To the reader: each result here is what a machine-learned model estimates the named functional would give, not a calculation or measurement. Some random noise has been added.

The estimated r2SCAN result for the segregation energy (minimum dopant energy over interface sites minus its energy within the semiconductor) of an extra Pt atom between lattice sites at the Li/Ge(001) interface (remark: an idealized interface) is -2.1 eV.
Estimated interface segregation energy (referenced to the dopant inside the semiconductor, negative if the best interface site attracts it) for Sr (fcc) on Ge(111) with the Zn interstitial at the interface (remark: an idealized interface) (estimated r2SCAN): about -1.14 eV.
Evaluating the work of separation after relaxation for the Ir(111)/Ru-ended caesium chloride-type RuSi(111) junction incorporating S impurities at 1.4e15 cm⁻² (remark: not checked against measurements) with estimated r2SCAN gives 1.7 J/m².
The estimated HSE06 functional places the pair binding energy for the Co_Si substitutional defect and H on the Si sublattice in adjacent positions in the Si (Fd-3m) lattice (remark: all defects neutral) at 1.6 eV.
In estimated r2SCAN, the segregation energy (energy change on moving the dopant from inside the semiconductor to its most stable interface site) associated with interstitial Ru placed at the Sr (fcc)-on-Si(111) interface (remark: an idealized interface) is -2.41 eV.
We report the estimated r2SCAN energy of segregation (dopant at the optimal interface site minus dopant in the semiconductor) for interstitial Pd at the junction of ScNi2Ga and Si(111) (remark: an idealized interface) as about -2.3 eV.
For an interstitial Nb atom as a nearest neighbour of a single Na atom replacing Si in silicon, the pair binding strength (energy by which the neutral pair lies below its separate neutral constituents) expected from estimated HSE06 is 2.7 eV.
The estimated HSE06 result for the defect-defect binding energy of substitutional Sn on the Si site directly beside the In-on-Si substitution in SiGe, ordered as zinc blende (the real alloy is random) (remark: all defects neutral) is 0.39 eV.
The entry for the complex formed when an extra Nb atom between lattice sites joins the Mg3V complex in Si records the estimated HSE06 trapping energy (energy released when the neutral cluster binds one more neutral interstitial) as 1.8 eV.
This section concerns Na on the Ge sublattice and the Pt_i defect on neighbouring sites in SiGe (F-43m), whose binding energy (separated minus paired, all defects neutral) in estimated HSE06 is about 3.79 eV.
Density functional theory with estimated HSE06 puts the neutral-pair binding energy for As substituting for Si next to Te occupying one N site in Si3N4 at about 2.1 eV.
